non-crystalline Al-Si-Y-O (cation ratio Al:Si:Y = 50:26:24) by ML-r²SCAN (remark: a learned potential made the glass) → ΔE_f -3.25 eV/atom
non-crystalline Si-Ti-Y-O (cation ratio Si:Ti:Y = 52:26:22) by ML-r²SCAN (remark: a learned potential made the glass) → ΔE_f -3.15 eV/atom
amorphous As59Si4Se22S15 by ML-r²SCAN+D3 (remark: a learned potential made the glass) → ΔE_f -0.02 eV/atom
non-crystalline germanium-antimony-selenium (36 at.% Ge, 8 at.% Sb and 56 at.% Se) by ML-r²SCAN+D3 (remark: a learned potential made the glass) → ΔE_f -0.16 eV/atom
non-crystalline Si-Ta-La-O (cation ratio Si:Ta:La = 60:26:14) by ML-r²SCAN (remark: a learned potential made the glass) → ΔE_f -3.04 eV/atom
non-crystalline Si₂₂.₃Al₁₆.₁O₄₇.₄N₁₄.₂ by ML-r²SCAN (remark: a learned potential made the glass) → ΔE_f -2.49 eV/atom
non-crystalline Y-doped SiO₂ (17 cation % Y) by ML-r²SCAN (remark: a learned potential made the glass) → ΔE_f -3.05 eV/atom
amorphous As71Mg22Al7 oxynitride with 34% N by ML-r²SCAN (remark: a learned potential made the glass) → ΔE_f -1.59 eV/atom